Estimated by a model fitted to DFT

surrogate r2SCAN+rVV10 gives Cmcm CaPtO3(010) on Cmcm SnSe(111) a work of separation of 1.5 J m⁻².
surrogate r2SCAN+rVV10 gives a LiPb(10-11) (R-3m)/FeAs2(010) (Pnnm) stack (remark: this method failed a lab check: work of separation) a work of separation of 1.2 J m⁻².
surrogate r2SCAN+rVV10 gives an YB2(11-20) (P6/mmm)/Y2BiO2(001) (I4/mmm) stack a work of separation of 2.3 J m⁻².
surrogate r2SCAN+rVV10 predicts that a VB(010) (Cmcm)/VRh3(100) (Pm-3m) stack has a work of separation of 5.9 J m⁻².
surrogate r2SCAN+rVV10 gives a MnAs(10-10) (P63/mmc)/NaInSe2(10-14) (R-3m) stack (remark: this method failed a lab check: work of separation) a work of separation of 0.4 J m⁻².
surrogate r2SCAN+rVV10 predicts that a SrMg(100) (Pm-3m)/PbSe(110) (Fm-3m) stack (remark: this method failed a lab check: work of separation) has a work of separation of 1.4 J m⁻².
surrogate r2SCAN+rVV10 gives I4/mmm La2BiO2(103) on P-62m TaN(11-20) a work of separation of 1.5 J m⁻².
surrogate r2SCAN+rVV10 gives a Tc(0001) (P63/mmc)/BaHI(001) (P4/nmm) stack (remark: this method failed a lab check: work of separation) a work of separation of 0.8 J m⁻².
surrogate r2SCAN+rVV10 predicts that a TiAl3(101) (I4/mmm)/LuIr2(111) (Fd-3m) stack has a work of separation of 4.5 J m⁻².
surrogate r2SCAN+rVV10 gives a ZrPtGe(100) (Pnma)/Pa(110) (I4/mmm) stack a work of separation of 3.6 J m⁻².
surrogate r2SCAN+rVV10 gives a Nb3Pt(110) (Pm-3n)/Fe(100) (Im-3m) stack a work of separation of 5 J m⁻².
surrogate r2SCAN+rVV10 predicts that P21/m TaS3(10-1) on R-3m RbTmO2(10-14) (remark: this method failed a lab check: work of separation) has a work of separation of 0.6 J m⁻².
surrogate r2SCAN+rVV10 gives a Zr(0001) (P63/mmc)/ZnSiO3(110) (C2/c) stack (remark: this method failed a lab check: work of separation) a work of separation of 2.6 J m⁻².
surrogate r2SCAN+rVV10 predicts that Ta2C(0001) with a CoAl(110) overlayer (remark: this method has passed no lab check, and failed one on pairs that react) has a work of separation of 5.1 J m⁻².
surrogate r2SCAN+rVV10 gives P63/mmc Sm(0001) on P-3m1 Ta2C(0001) a work of separation of 3.4 J m⁻².
surrogate r2SCAN+rVV10 gives a CdSe(10-10) (P63mc)/Li3P(0001) (P63/mmc) stack a work of separation of 1 J m⁻².